# ML estimates for known or invented materials (not first-principles results)

Crystal & Space group & Case & Functional & Remark & Result \\
\hline
Ca$_2$CrTaO$_6$ & P6$_3$/mmc & - & ML-r2SCAN meta-GGA & without LO-TO splitting & highest phonon wavenumber at q = 0 (without LO–TO splitting) 879 cm^-1 \\
InPdSn & Pbcm & (102) facet & ML-r2SCAN meta-GGA & - & electron work function 4.3 eV \\
amorphous Si93Hf7 oxide & - & - & ML-r²SCAN+rVV10 & a learned potential made the glass & volumetric mass density 2.6 g/cm3 \\
amorphous La50S46Y4 oxynitride with 6% N & - & - & ML-r2SCAN meta-GGA & a learned potential made the glass & formation energy per atom -2.9 eV per atom \\
Ca$_2$SnTe & P4mm & - & ML-r2SCAN meta-GGA & - & bulk resistivity at room temperature 45 μΩ-cm \\
amorphous SiO$_2$-TiO$_2$-B$_2$O$_3$ (28.6 mol% TiO$_2$ and 9.9 mol% B$_2$O$_3$, balance SiO$_2$) & - & - & ML-r²SCAN+rVV10 & a learned potential made the glass & formation energy per atom -3.0 eV per atom \\
Ag3RhHfO5 & P31m & - & ML-r2SCAN meta-GGA & - & electronic contribution to the dielectric constant from r2SCAN 7.0 \\
Mg$_3$Ta$_6$H$_{14}$C$_{18}$O$_{15}$ & P$\bar{3}$m1 & - & ML-HSE06 hybrid DFT & - & high-frequency dielectric constant 4.1 \\
SrBe$_2$N$_2$ & I4/mcm & La dopant on a Sr site & ML-r²SCAN with HSE06 band edges & further charges may be stable & (+1/0) level relative to the valence band maximum 3.0 eV \\
bilayer ZrTeSe & - & - & ML-r²SCAN+rVV10 & this method failed a lab check & work of adhesion 0.29 J/m^2 \\
CuLa4BeO8 & Cmmm & - & ML-r²SCAN+U & without LO-TO splitting & highest phonon wavenumber at q = 0 (without LO–TO splitting) 818 cm^-1 \\
K$_3$Al$_2$As$_3$ & P2$_1$/m & Te dopant on an As site & ML-r²SCAN+rVV10 with HSE06 band edges & further charges may be stable & (0/-1) level relative to the valence band maximum 1.9 eV \\
C$_{15}$H$_{19}$NO$_2$S & P$\bar{1}$ & (10$\bar{1}$) facet, from the bulk band edges & ML-HSE06 hybrid DFT & - & ionisation energy 5.7 eV \\
β-AlIn$_x$Ga$_{1-x}$O$_3$ (x = 0.5)/β-Al$_{0.5}$In$_{0.25}$Ga$_{1.25}$O$_3$ heterojunction, strained to β-Ga$_2$O$_3$ (010) & - & - & an ML model of a dielectric-dependent hybrid+SOC & this method failed a lab check & conduction band step from β-AlIn$_{0.5}$Ga$_{0.5}$O$_3$ to β-Al$_{0.5}$In$_{0.25}$Ga$_{1.25}$O$_3$ 0.2 eV \\
Pd$_2$B/CdSe (000$\bar{1}$) Schottky contact & - & - & ML-r2SCAN meta-GGA & - & interface energy 0.7 J/m^2 \\
solid solution of manganese in silver at a temperature of 500 K & - & - & ML-r2SCAN meta-GGA & - & free energy of solute segregation to grain boundaries 0.0 eV \\
Cu2Al2Te3Se & C2 & interstitial H, in the growth that favours it most & ML-r²SCAN+rVV10 with HSE06 band edges & further charges may be stable & defect formation energy E^f for a mid-gap Fermi level 1.4 eV \\
CsTaP2 & C2/c & - & ML-HSE06 with spin-orbit coupling where it matters, averaged at 300 K, over all directions & - & direction-averaged hole mass from HSE06 0.8 m_0 \\
AsIn$_2$Al$_5$ & I4/mmm & - & ML-r2SCAN meta-GGA & - & unscreened plasma frequency 8.5 eV \\
RbMgAlF$_6$ & Imma & temperature: 300 & ML-r2SCAN meta-GGA & - & isotopically pure average lattice thermal conductivity at 300 K (r2SCAN, BTE) 2.2 W/(m K) \\
FeVO4·H2O & P-1 & interstitial Fe, in the growth that favours it most & ML-r²SCAN with HSE06 band edges & further charges may be stable & defect formation energy E^f for a mid-gap Fermi level 0.8 eV \\
amorphous Ge32Ag68 & - & - & ML-r²SCAN with HSE06's shift & a learned potential made the glass; this method failed a lab check & predicted Tauc bandgap E$_g$ 1.4 eV \\
Li$_7$GaV$_2$O$_{10}$ & P$\bar{1}$ & (10$\bar{2}$) facet & ML-r2SCAN meta-GGA & - & surface formation energy 0.6 J/m^2 \\
YAgS$_2$ & R$\bar{3}$m & (21$\bar{3}$7) facet & ML-r2SCAN meta-GGA & - & surface formation energy 0.5 J/m^2 \\
SnBiF7 & P1 & - & ML-HSE06 hybrid DFT & - & predicted energy band gap 5.7 eV \\
Ta$_2$S$_3$ & C2/c & - & ML-HSE06 hybrid DFT & - & predicted energy band gap 0.0 eV \\
BaThSb$_2$ & R$\bar{3}$m & (10$\bar{1}$4) facet & ML-r2SCAN meta-GGA & - & surface formation energy 0.5 J/m^2 \\
K$_3$OsO & Cm & - & ML-r²SCAN+rVV10 & - & predicted energy band gap 0.0 eV \\
a-SiO$_2$/(Ra,Lu)O$_x$/a-HfO$_2$ (Ra:Lu = 75:25 in the interlayer) & - & - & ML-r2SCAN meta-GGA & a learned potential made the glass; this method failed a lab check; the HfO2 is largely crystalline & V$_t$ shift -0.91 V \\
InGeS3 & P-31m & (0001) surface & ML-r2SCAN meta-GGA & - & ionisation energy 6.5 eV \\
BaTe$_3$ & P$\bar{4}$2$_1$m & I dopant on a Te site & ML-DD-RSH-CAM & further charges may be stable & (+1/0) level relative to the valence band maximum 1.0 eV \\
Mg$_8$Te$_3$SBr$_8$ & Cmc2$_1$ & - & ML-r2SCAN meta-GGA & - & rigidity modulus 14 GPa \\